Estimated by a model fitted to DFT

diamond, interstitial F next to interstitial F by ML-HSE06 => binding energy (positive if they attract) (F_i(-1) + F_i(-1) + h⁺ → F_i–F_i(-1)) 0.4 eV
α-quartz SiO2, complex of As substituting for Si and an extra, interstitial Li atom by surrogate HSE06 => pair binding energy (As_Si(0) + Li_i(+1) → As_Si–Li_i(+1)) 0.31 eV
4H-SiC, complex of Si substituting for C and Sn replacing a Si atom by surrogate HSE06 => binding energy (positive if they attract) (Si_C(+1) + Sn_Si(0) → Si_C–Sn_Si(+1)) 0.14 eV
diamond cubic Si in Fd-3m, substitutional Pd on the Si sublattice next to a Be_i interstitial by estimated HSE06 => charge-conserving binding energy for Pd_Si(0) + Be_i(0) → Pd_Si–Be_i(0) 1.17 eV
zinc-blende GaAs, Te-on-As substitution as a nearest neighbour of substitutional Al on the Ga site by ML-estimated HSE06 => binding energy with the Fermi level at the valence band's top -0.01 eV
HfZrO4 in Pc, O at an interstitial site directly beside a vacancy left by a missing Hf atom, an ordered alloy by surrogate HSE06 => binding energy for E_F pinned at the conduction band's bottom -0.12 eV
wurtzite GaN, single Si atom replacing N adjacent to a single O atom replacing N by ML-HSE06 => binding energy for O_N(+1) + Si_N(+1) → O_N–Si_N(+2) -0.23 eV
wurtzite ZnO, complex of the F_i defect and one C atom in place of a host Zn atom at nearest-neighbour separation by ML-estimated HSE06 => fixed-charge binding energy for C_Zn(+2) + F_i(-1) → C_Zn–F_i(+1) 1.98 eV
monoclinic ZrO2, single Cd atom replacing Zr in the first coordination shell of Sc at a site normally held by Zr by estimated HSE06 => binding energy at E_F = the host's own trapped hole's level 0.57 eV
antiferrodistortive SrTiO3, Zr-on-Ti substitution and Ge at a site normally held by Ti on neighbouring sites by ML-HSE06 => charge-conserving binding energy for Ge_Ti(0) + Zr_Ti(0) → Ge_Ti–Zr_Ti(0) -0.14 eV
bixbyite Y2O3, Hf on Y's site next to Sr on Y's site by ML-HSE06 => complex binding energy with E_F at mid-gap 0.38 eV
zinc-blende ZnTe, one P atom in place of a host Zn atom immediately neighbouring one Cu atom in an interstitial position by surrogate HSE06 => binding energy, neutral complex from neutral partners 1.84 eV